Machine-learning estimates, not calculations

| Compound | Method | Remark | W_sep [J/m2] |
|---|---|---|---|
| B₁₃C₂(011̄5) on WC(101̄0) | estimated r2SCAN+rVV10 | - | 4.4 |
| Cd(0001) in contact with TaC(110) | estimated r2SCAN+rVV10 | this method has passed no lab check, and failed one on pairs that react | 2.28 |